Approximate values from a learned model for known or invented materials (not first-principles results).

crystal  space group  method  specific isochoric heat capacity cv at T = 298 K [J/(g K)]
triclinic BiCoSe  P1  ML-DFT (r2SCAN)  0.203
hexagonal Te5Si3  P63/mcm  ML-DFT (r2SCAN)  0.259
rhombohedral Na5NBr2  R-3m  ML-DFT (r2SCAN)  0.653
Li2Hg2SbPS8  Pmma  ML-DFT (r2SCAN)  0.378
monoclinic Ca2Mg5Ge8O24H2  C2/m  ML-DFT (r2SCAN)  0.614
Mg8Cd4Se9S3  P21/m  ML-r2SCAN+rVV10  0.384
cubic Pt6DyNaO8  Pm-3  ML-DFT (r2SCAN)  0.211
trigonal Gd2CAt2  P-3m1  ML-r2SCAN+rVV10  0.159
Nb2AuIrO6  P21/c  ML-DFT (r2SCAN)  0.288
monoclinic As2S5  C2/m  ML-r2SCAN+rVV10  0.501
monoclinic Nd2K2Si2SbSe9  P21  ML-r2SCAN+rVV10  0.300
monoclinic NpMg2Na3Se6  C2/m  ML-DFT (r2SCAN)  0.346